Compound, Symmetry, Functional, Remark, Highest optical phonon frequency at Γ [cm-1]
Ni2FeO2(GaO3), Pbam, ML-r2SCAN+U, without LO-TO splitting, 698
GaAl3P4, P-43m, ML-r2SCANh, without LO-TO splitting, 449
YVRh2Sb2, Pmn21, ML-r²SCAN, without LO-TO splitting, 258
W2O3, R-3, ML-r²SCAN, without LO-TO splitting, 736